Formula  Space group  Case  Method  Remark  Ionisation energy [eV]
Pd3Ni2O8  P-1  (001) surface, from the bulk band edges  ML-r2SCAN  -  6.23
Cr3AlLi4O8  P2/m  (10-1) face, from the bulk band edges  ML-r²SCAN+U  -  4.80
FeSeGe  Pmn21  (010) surface, from the bulk band edges  ML-HSE06  -  5.56
PbFCl-type CaHBr  -  (001) face, from the bulk band edges  ML-HSE06  -  7.36
Bi3PoCl7  P3m1  (01-12) face, from the bulk band edges  ML-r²SCAN+rVV10  -  6.51
CdCu2GeS4  Pmn2_1  (110) face, from the bulk band edges  ML-HSE06  -  5.52
Ag2GeS3  P2_1/c  (100) face, from the bulk band edges  ML-r2SCAN  -  5.71
AgCd2ScO4  I-42m  (101) surface, from the bulk band edges  ML-r2SCAN  -  5.56
NdCa2SbO6  P2_1/c  (001) face, from the bulk band edges  ML-HSE06  4f levels left out  5.94
SiPoO4  I4_1/amd  (105) face, from the bulk band edges  ML-HSE06  -  7.88
Sn17CrTi2O40  C2  (100) face, from the bulk band edges  ML-HSE06  -  8.31
LiCrTe2O6  I-42d  (101) face, from the bulk band edges  ML-HSE06  -  6.51
Rb8HBr3Cl4  R-3m  (01-18) surface, from the bulk band edges  ML-r²SCAN+rVV10  -  4.36
MgAcLiN2  P-1  (100) face, from the bulk band edges  ML-r2SCAN  -  2.69
ScY2N3  Immm  (101) face, from the bulk band edges  ML-r2SCAN  -  2.98
Pb2CaO4  P2_1/c  (001) face, from the bulk band edges  ML-r²SCAN+U  -  5.37